Properties predicted by machine learning.

compound & functional & remark & static dielectric constant \\
\hline
amorphous Nb78Ir22 oxynitride with 10% N & ML-r²SCAN & a learned potential made the glass & 24.9 \\
amorphous Zn-Ga-Sn-O (cation ratio Zn:Ga:Sn = 48:26:26) & ML-r²SCAN & a learned potential made the glass & 13.6 \\
amorphous Al-doped HfO2 (18 cation % Al) & ML-r²SCAN & a learned potential made the glass & 17.5 \\
amorphous germanium-arsenic-antimony (19 at.% Ge, 31 at.% As and 50 at.% Sb) & ML-r²SCAN & a learned potential made the glass & 29.9 \\
amorphous Si21.7Al11.7Sr10O28.3N28.3 & ML-r²SCAN & a learned potential made the glass & 9.6 \\
amorphous Sb19Sn25Se56 & ML-r²SCAN & a learned potential made the glass & 33.1 \\
amorphous arsenic-selenium (61 at.% As and 39 at.% Se) & ML-r²SCAN & a learned potential made the glass & 12.3 \\
amorphous La51Ta42Hf7 oxide & ML-r²SCAN & a learned potential made the glass & 21.4 \\
amorphous Si25.1Al13.8B1.6O31.5N27.9 & ML-r²SCAN & a learned potential made the glass & 7.42 \\
amorphous IGTO (In:Sn:Ga = 74:22:4) & ML-r²SCAN & a learned potential made the glass & 15.8 \\
amorphous Al54Hf46 oxynitride with 50% N & ML-r²SCAN & a learned potential made the glass & 16.3 \\
amorphous silicon-tellurium-selenium (14 at.% Si, 39 at.% Te and 47 at.% Se) & ML-r²SCAN & a learned potential made the glass & 14.6 \\